crystal  symmetry  case  theory  remark  result
CaCu₃Ga₂Sb₂O₁₂  Pn3̄, no. 201  -  ML-DFT-r2SCAN  without LO-TO splitting  highest Γ-point phonon frequency 728 cm-1
amorphous In62Te38  -  -  ML-r2SCAN+rVV10  a learned potential made the glass  density 6.14 g/cm3
Y₃Zr₃Bi₄Pt₉Rh₂  P4/mmm, no. 123  -  ML-r2SCAN+rVV10  -  ΔE_f -0.91 eV atom⁻¹
strontium aluminum arsenide SrAlAs₂  Immm, no. 71  -  ML-r2SCAN+rVV10  -  ħω_p 3.44 eV
Ga5Te  Cmmm  -  ML-DFT-r2SCAN  -  ΔE_f 0.11 eV atom⁻¹
amorphous Si68La32 oxynitride with 19% N  -  -  an ML model of a learned potential  -  density 3.92 g/cm3
Si₃₀As₃₄Se₃₆ glass (at.%)  -  -  ML-r2SCAN with HSE06's shift  a learned potential made the glass; this method failed a lab check  predicted optical gap E_opt from Tauc extrapolation 1.74 eV
Ge₁₇Sb₂₅Te₂₆S₃₂ glass (at.%)  -  -  ML-r2SCAN+rVV10  a learned potential made the glass  Young's modulus of elasticity 22.0 GPa
ScHf₂Pd₃ intermetallic  P4̄m2, no. 115  -  ML-DFT-r2SCAN  -  ΔE_f -0.71 eV atom⁻¹
ordered Ba₀.₅Sr₀.₅ZnHg₃Se₅  P2₁/c, no. 14  -  ML-r2SCAN+rVV10  -  predicted E_gap 0.97 eV
magnesium platinum titanium oxide Mg₁₅PtTi₁₆O₄₈  P1, no. 1  neutral V_Ti defect, Ti-rich  ML-DFT-r2SCAN  -  formation energy E_f 5.86 eV
C₁₈H₈N₄O₂  C2/m, no. 12  Al_H defect, in the growth that favours it most  ML-r2SCAN with HSE06 band edges  further charges may be stable  energy of defect formation with the Fermi level at the gap centre 3.42 eV